Surrogate-model predictions

Q: What does ML-HSE06 give for a complex of N replacing an O atom and Ti replacing a La atom in hexagonal La2O3 [P-3m1]?
A: The binding energy of the +4 complex is 0.83 eV.

Q: What does estimated HSE06 give for a nearest-neighbor pair of interstitial gallium and rhenium replacing a gallium atom in wurtzite GaN [P63mc]?
A: The binding energy in the neutral charge state is 2.62 eV.

Task: estimate the estimated HSE06 result for Li substituting for Mo immediately neighbouring an interstitial Cu atom in 2H-MoS2.
Answer: binding energy for all-neutral constituents 2.18 eV

Task: estimate the ML-estimated HSE06 result for the Cu_i-O_i pair in monoclinic HfO2.
Answer: binding energy (positive if they attract) (between neutral defects) 3.91 eV

Q: What does surrogate HSE06 give for a nearest-neighbor pair of a Cu_i interstitial and a vacant silicon site in α-quartz SiO2?
A: The reaction energy gain for v_Si(0) + Cu_i(+1) → v_Si–Cu_i(+1) is 2.71 eV.

Task: estimate the surrogate HSE06 result for a complex of Li at a site normally held by Zn and C on the Zn sublattice at nearest-neighbour separation in zinc-blende ZnSe.
Answer: binding energy in the neutral charge state 1.62 eV

Task: estimate the ML-HSE06 result for vanadium at an interstitial site adjacent to a substitutional As dopant in diamond cubic elemental silicon.
Answer: pairing energy (positive = bound) for neutral defects 0.49 eV

Task: estimate the ML-estimated HSE06 result for the first-neighbour pair formed by the Mn_Al substitutional defect and the Sn_Al substitutional defect in wurtzite AlN.
Answer: neutral complex dissociation energy 3.01 eV

Task: estimate the ML-estimated HSE06 result for P at a site normally held by Ge in the first coordination shell of the Pt-on-Ge substitution in diamond-cubic Ge.
Answer: neutral complex dissociation energy 0.93 eV

Task: estimate the ML-predicted HSE06 result for the nearest-neighbour pair of P substituting for As and substitutional Li on the In site in In0.5Ga0.5As, with In and Ga in alternate (001) planes (the real alloy is mostly random).
Answer: binding energy associated with Li_In(0) + P_As(0) → Li_In–P_As(0) 0.28 eV

Task: estimate the surrogate HSE06 result for a nearest-neighbor pair of a Zn atom occupying a Si site and Ag on the Si site in HfSiO4 [I41/amd].
Answer: binding energy at E_F = the conduction band's bottom -1.84 eV

Q: What does ML-predicted HSE06 give for the Cl_O substitutional defect and Nb at a site normally held by Ga on neighbouring sites in β-Ga2O3 [C2/m]?
A: The binding energy with the Fermi level at mid-gap is -1 eV.

Q: What does ML-HSE06 hybrid DFT give for interstitial vanadium paired with a substitutional Be impurity at the Si site in 4H-silicon carbide [P6$_{3}$mc]?
A: The E$_{b}$ (> 0 is attractive) for Be$_{Si}$′′ + vanadium$_{i}^{••}$ ⇌ (Be$_{Si}$–vanadium$_{i}$)$^{×}$ is 3.44 eV.

Task: estimate the estimated HSE06 result for a Cu_i interstitial beside zirconium on the germanium site in rutile GeO2.
Answer: binding energy (positive if they attract) (Zr_Ge(0) + Cu_i(+2) → Zr_Ge–Cu_i(+2)) 0.17 eV

Q: What does ML-predicted HSE06 give for the P_B-Sc_B pair in h-BN [P63/mmc]?
A: The pair binding energy for a Fermi level at the valence band's top is 0.39 eV.

Q: What does ML-estimated HSE06 give for B on Zr's site next to W on Zr's site in monoclinic ZrO2?
A: The pair binding energy at total charge +2 is 0.59 eV.

Q: What does estimated HSE06 give for a complex of a single Na atom replacing Zn and Sc substituting for In at nearest-neighbour separation in crystalline InGaZnO4, with Ga and Zn ordered in rows?
A: The equilibrium binding energy at the valence band's top is 0.15 eV.

Task: estimate the ML-estimated HSE06 result for F on O's site next to interstitial Li in theta-Al2O3.
Answer: binding energy (positive if they attract) (F_O(+1) + Li_i(+1) → F_O–Li_i(+2)) -0.56 eV

Q: What does estimated HSE06 give for the first-neighbour pair formed by Bi at a site normally held by Si and a vacancy left by a missing Si atom in zinc-blende SiGe [F-43m] (an ordered alloy)?
A: The binding energy (positive if they attract) (Bi_Si(+1) + v_Si(-1) → Bi_Si–v_Si(0)) is 0.7 eV.

Task: estimate the surrogate HSE06 result for Sc on the Hf sublattice in the first coordination shell of a vacancy on the Hf sublattice in HfZrO4 [Pc] (an ordered alloy).
Answer: binding energy of the complex formed via Sc_Hf(0) + v_Hf(0) → Sc_Hf–v_Hf(0) 0.74 eV